Predictions of a model fitted to DFT for materials that may not exist:

When YNi3Sn [P4mm] is calculated with ML-r²SCAN, the shear modulus is 34.7 GPa.
When the LaRh (010) [Cmcm]/GaAs (110) [F-43m] contact is calculated with ML-r2SCAN+rVV10 with HSE06 band edges (remark: this method failed a lab check), the electron barrier is 0.75 eV.
When CuInSeS [P-1] is calculated with ML-HSEsol (remark: without LO-TO splitting), the top optical phonon is 321 cm⁻¹.
We ran ML-r²SCAN on NaCaGd2AlTiO8 [P-421m] (at 300 kelvin) and found that its isotopically pure lattice thermal conductivity is 3.4 W/(m K).
When MgZn7Ni8Pt14Au2 [P-1] is calculated with ML-r²SCAN, the energy of formation is -0.33 eV per atom.
When Bi2Se3 (0001) [R-3m] deposited on BaZnF4 (010) [Cmc21] is calculated with ML-r2SCAN+rVV10 with HSE06 band edges, the valence offset (film less substrate) is 3.22 eV.
We ran an ML model of a dielectric-dependent hybrid+SOC on a β-Al0.5In0.25Ga1.25O3/β-Al0.5Ga1.5O3 heterostructure, pseudomorphic on β-In0.25Ga1.75O3(001) (remark: this method failed a lab check) and found that its electron barrier from the first layer into the second is 0.13 eV.
We ran ML-r2SCAN with HSE06 band edges on Al on Ge's site in Ca3Al2Ge3O12 [Ia-3d] (in the growth that favours it most) (remark: further charges may be stable) and found that its formation energy with Fermi level in mid gap is 0.01 eV.
When a (11-20) slab of Mg4TeSe3 [R3m] (from the bulk band edges) is calculated with ML-r2SCAN+rVV10, the ionization potential is 5.63 eV.
When GeSb2Te4 (0001) [R-3m]/Si (110) [Fd-3m] is calculated with ML-r2SCAN+rVV10 (remark: this method failed a lab check), the work of separation is 0.88 J/m².
When an Au(V) center in CaV2O6 [C2/m] is calculated with ML-r2SCAN with HSE06 band edges (remark: further charges may be stable), the transition level above valence band (0/-1) is 2.65 eV.
When MoTe2 (0001) [P63/mmc] deposited on Bi2GeTe4 (0001) [R-3m] is calculated with ML-r2SCAN+rVV10 with HSE06 band edges, the valence offset (film less substrate) is -0.01 eV.
When a Ti3Au/In2AsP (001) Schottky junction is calculated with ML-r²SCAN, the interface energy is -0.36 J/m².
When LiBaN [P42/mmc] is calculated with ML-PBEsol, the bulk modulus is 46.6 GPa.
When a SrSnO3/SrZr0.5Sn0.5O3 heterostructure, pseudomorphic on KTaO3(001) is calculated with an ML model of a dielectric-dependent hybrid+SOC (remark: this method failed a lab check), the hole barrier from the first layer into the second is -0.02 eV.
When the Pt (111)–ML PbI2 interface is calculated with ML-r2SCAN+rVV10 with HSE06 band edges (remark: this method failed a lab check), the electron barrier is 0.59 eV.
We ran ML-r2SCAN+rVV10 with HSE06 band edges on Al3Sc (111) on C (111) (diamond structure) and found that its electron barrier is 3.88 eV.
When Pd4Mg5 [I4/mmm] is calculated with ML-r²SCAN, the energy of formation is -0.64 eV per atom.
When Mn2VO6 [C2/m] is calculated with ML-r2SCAN+rVV10, the bulk modulus is 98 GPa.
When Ba2NiRuTe6 [P-6m2] is calculated with ML-r²SCAN, the shear modulus is 15.8 GPa.
When Sc5Ta3B4C6 [P3m1] is calculated with ML-r2SCAN, quasi-harmonic to first order, the mean linear thermal expansion at 300 K by r2SCAN is 5.6 10⁻⁶/K.
We ran ML-r²SCAN on HfSi8 [I4/mmm] and found that its energy of formation is 0.06 eV per atom.
When Sc10Al12Pd7Rh4 [P4/mmm] is calculated with ML-r²SCAN, the predicted band gap is 0.00 eV.
We ran ML-r2SCAN with HSE06 band edges on a Cl(Se) center in ullmannite-type BiIrSe (under the most favorable growth conditions for the defect) (remark: further charges may be stable) and found that its formation energy with Fermi level in mid gap is 1.14 eV.